Machine-learning estimates for real and hypothetical materials

SrBi2S4 in Pnma by ML-r2SCAN meta-GGA => formation energy -1.0 eV atom⁻¹
C2H5Al5 in P21/c by ML-r²SCAN+rVV10 => formation energy -0.1 eV atom⁻¹
Rb₂Se₂O₇ in No. 2 by ML-HSE06 hybrid DFT => formation energy -1.1 eV atom⁻¹
Sn₅Te₄Se in No. 49 by ML-r²SCAN+rVV10 => formation energy -0.3 eV atom⁻¹
Hf₄TiPb₃O₁₆ in No. 3 by ML-r2SCAN meta-GGA => formation energy -2.7 eV atom⁻¹
MgTiO₂ in No. 12 by ML-r²SCAN+U => formation energy -2.8 eV atom⁻¹
ZrNiRhZn in No. 119 by ML-r2SCAN meta-GGA => formation energy -0.6 eV atom⁻¹
bismuth(III) nitride in No. 225 by ML-r2SCAN meta-GGA => formation energy 0.3 eV atom⁻¹
Sr₄Al₂SiGe₂P₃ in No. 11 by ML-r2SCAN meta-GGA => formation energy -0.9 eV atom⁻¹
NaPdPS₄ in No. 140 by ML-r2SCAN meta-GGA => formation energy -0.7 eV atom⁻¹
NdMgSn₂ in No. 129 by ML-r2SCAN meta-GGA => formation energy -0.6 eV atom⁻¹
Hf₆Sc₂Te in No. 189 by ML-r2SCAN meta-GGA => formation energy -0.2 eV atom⁻¹